Estimates for ideal, clean interfaces

estimated r2SCAN+rVV10 run on cubic RbF(100) with a TiSi₂(010) [Cmcm] overlayer (remark: this method failed a lab check: work of separation) finished: work per unit area to separate the interface into two free surfaces = 0.53 J m⁻²
estimated r2SCAN+rVV10 run on hexagonal BaNiO₃(10-10) with a monoclinic MoO₂(10-1) overlayer (remark: this method failed a lab check: work of separation) finished: work per unit area to separate the interface into two free surfaces = 0.56 J m⁻²
estimated r2SCAN+rVV10 run on cubic FeCo(110) with a cubic LaPb₃(110) overlayer finished: work per unit area to separate the interface into two free surfaces = 2.25 J m⁻²
estimated r2SCAN+rVV10 run on bcc V(111) with a cubic Ir(111) overlayer finished: work per unit area to separate the interface into two free surfaces = 6.13 J m⁻²
estimated r2SCAN+rVV10 run on orthorhombic Y₃TaO₇(110) with an ε-GaSe(0001) overlayer finished: work per unit area to separate the interface into two free surfaces = 0.44 J m⁻²
estimated r2SCAN+rVV10 run on zircon-type TbPO₄(100) with a D88 Ti₅Si₃(10-11) overlayer (remark: this method failed a lab check: work of separation) finished: work per unit area to separate the interface into two free surfaces = 1.47 J m⁻²
estimated r2SCAN+rVV10 run on Pm-3m LaSn3(111) on Fd-3m C(111) (remark: this method failed a lab check: work of separation) finished: work per unit area to separate the interface into two free surfaces = 3.65 J m⁻²
estimated r2SCAN+rVV10 run on oP₁₀-CrB₄(100) with an orthorhombic Cu₃Ge(001) overlayer finished: work per unit area to separate the interface into two free surfaces = 3.66 J m⁻²
estimated r2SCAN+rVV10 run on Mn5Si3-type Y₅Si₃(0001) with a hexagonal Zr(0001) overlayer finished: work per unit area to separate the interface into two free surfaces = 2.91 J m⁻²
estimated r2SCAN+rVV10 run on cubic Si(110) with a cubic Ir(100) overlayer (remark: this method failed a lab check: work of separation) finished: work per unit area to separate the interface into two free surfaces = 5.87 J m⁻²
estimated r2SCAN+rVV10 run on cubic PrN(100) with a rhombohedral KTbS₂(10-14) overlayer finished: work per unit area to separate the interface into two free surfaces = 0.8 J m⁻²
estimated r2SCAN+rVV10 run on fluorite-type PrH₂(110) with a cubic HfN(100) overlayer finished: work per unit area to separate the interface into two free surfaces = 1.36 J m⁻²
estimated r2SCAN+rVV10 run on NaCl-type LaBi(100) with a cubic TaN(100) overlayer finished: work per unit area to separate the interface into two free surfaces = 1.22 J m⁻²
estimated r2SCAN+rVV10 run on SiO₂(110) [I-42d] with a fcc Pd(100) overlayer (remark: this method failed a lab check: work of separation) finished: work per unit area to separate the interface into two free surfaces = 1.6 J m⁻²
estimated r2SCAN+rVV10 run on Pt(111) on PtSi(111) (MnP structure) (remark: this method has passed no lab check, and failed one on pairs that react) finished: reversible work per unit area to separate the interface into two free surfaces = 3.65 J m⁻²
estimated r2SCAN+rVV10 run on hexagonal Hf₅Si₃(0001) with a hexagonal Zr(0001) overlayer finished: work per unit area to separate the interface into two free surfaces = 3.61 J m⁻²
estimated r2SCAN+rVV10 run on Pm-3m TmAu(110) on Pm-3m HoMg(110) finished: work per unit area to separate the interface into two free surfaces = 2.05 J m⁻²
estimated r2SCAN+rVV10 run on interface between NiAl(110) and rutile-type SnO₂(101) (remark: this method failed a lab check: a work of adhesion's change between two substrates) finished: reversible work per unit area to separate the interface into two free surfaces = 2.46 J m⁻²
estimated r2SCAN+rVV10 run on cubic BaO(100) with a defect chalcopyrite ZnIn₂Se₄(100) overlayer finished: work per unit area to separate the interface into two free surfaces = 0.27 J m⁻²
estimated r2SCAN+rVV10 run on I4/mmm Pt2Si(112) on P-3m1 ZrTe2(0001) finished: work per unit area to separate the interface into two free surfaces = 0.78 J m⁻²
estimated r2SCAN+rVV10 run on hexagonal Sc₅Ge₃(10-10) with a cubic ScAs(100) overlayer finished: work per unit area to separate the interface into two free surfaces = 1.96 J m⁻²
estimated r2SCAN+rVV10 run on Be(0001) on Zr-ended SrZrO3(101) (orthorhombic perovskite structure) (remark: this method failed a lab check: a work of adhesion's change between two substrates) finished: reversible work per unit area to separate the interface into two free surfaces = 1.32 J m⁻²
estimated r2SCAN+rVV10 run on Pm-3m LuPd(111) on C2/m AlNbO4(001) (remark: this method failed a lab check: work of separation) finished: work per unit area to separate the interface into two free surfaces = 1.37 J m⁻²
estimated r2SCAN+rVV10 run on A15 Nb₃Te(100) with a hexagonal Zr(10-10) overlayer finished: work per unit area to separate the interface into two free surfaces = 4.13 J m⁻²